Estimates, from a fitted model

compound | ML-estimated band gap E_g [eV]
Li2Cd0.85Hg0.15GeS4 is 3.0
Sr1.724H2.447Br0.5I0.5 is 3.4
NbCsSe3 is 0.9
Cd0.75Mg0.25Te is 1.9
MnLa2CdO6 is 2.0
HgNdAsO is 1.2
SnRb2F2Br4 is 3.1
Sb0.075TeCl0.075 is 0.61
Ni0.85Mg0.15H2O2 is 3.7
FeTeCl is 1.2
Na2Mn0.95Cd0.05Ge2Se6 is 2.0
Zn3CeAs3 is 0.33
CuFe0.85Sr0.15O2 is 1.4
Pd0.9Pt0.1O2 is 0.76
Li0.8Cd0.23Ge1.77Ga0.2N3 is 3.4
FeI0.46Br0.54O is 1.9